Machine-learning estimates, not calculations

Calculations on vacancy-assisted Zr on Ca sites (with V_Ca) with charge -2 in CaF2 (Fm-3m) (fluorite-type) with ML-predicted r2SCAN yield a migration barrier of 2.37 eV.

With ML-predicted r2SCAN, we obtain for the +1 state of the Re interstitial in AlN (wurtzite) a migration barrier of 2.47 eV.

Calculations on interstitially diffusing Mn carrying total charge +4 in α-Al2O3 with ML-r2SCAN yield a kinetic barrier to long-range diffusion of 3.65 eV.

Calculations on C_i^-2 in zinc-blende ZnSe with ML-estimated r2SCAN yield a migration enthalpy of 0.98 eV.

Calculations on vanadium migration by the interstitial mechanism in BAs (F-43m) (zinc-blende, charge +1) with ML-DFT-r2SCAN yield a migration barrier of 2.27 eV.

With ML-r2SCAN, we obtain for the Cu_Ge–V_Ge complex in charge state +1 in Ge (Fd-3m) (diamond-cubic) a migration barrier of 0.78 eV.

With surrogate r2SCAN, we obtain for vacancy-mediated Ti diffusion in Si (Fd-3m) (diamond-cubic, on Si's site, paired with a vacancy of Si, charge 0) a migration barrier of 1.76 eV.

With ML-r2SCAN, we obtain for diffusing C interstitials [-2] in rock-salt MgO a diffusion barrier of 2.1 eV.

Calculations on W atom at an interstitial site with charge +2 in Ga2O3 (C2/m) (β-phase) with surrogate r2SCAN yield a migration energy of 1.14 eV.

Calculations on Lu_Si with a neighbouring V_Si in TiSi2 (Fddd) (C54) with ML-predicted r2SCAN yield a migration barrier of 1.92 eV.

With estimated r2SCAN, we obtain for Li(Zn) diffusing via V(Zn) in charge state -3 in ZnS (F-43m) (zinc-blende) a rate-limiting migration barrier of 1.16 eV.

With ML-estimated HSE06, we obtain for the -1 state of Ta on the Cd site paired with a Cd vacancy in CdTe (F-43m) (zinc-blende) a kinetic barrier to long-range diffusion of 1.58 eV.

With surrogate r2SCAN, we obtain for Sb migration by the interstitial mechanism in Si3N4 (P63/m) (β-phase, charge -1) a migration energy of 0.29 eV.

With ML-predicted r2SCAN, we obtain for Mo_int in the +2 charge state in SiC (3C) a hopping barrier for long-range diffusion of 2.41 eV.

With ML-predicted HSE06, we obtain for the +1 state of Ru(i) in TiO2 (rutile) a migration barrier of 1.28 eV.

Calculations on Pt on interstitial sites carrying total charge +1 in diamond with ML-estimated HSE06 yield a kinetic barrier to long-range diffusion of 3.52 eV.